At the ML-r2SCAN+rVV10 level, orthorhombic Ba2Pd2Zn [#71] shows a Fermi-level DOS including spin-orbit effects of 0.595 per eV per atom.
At the ML-r2SCAN+rVV10 and r2SCAN level, monoclinic Br4Y [#12] shows an absolute infrared intensity of the most intense band of 184 km/mol.
At the ML-DFT (r2SCAN) level, orthorhombic Ba2Na3O6Zr [#47] shows a CIE 1976 lightness of 31.8.
According to ML-r2SCAN+rVV10 shifted to the HSE06 gap, triclinic H7NO3SSn7 [#2] has an estimated absorption onset energy minus bandgap of 0.280 eV.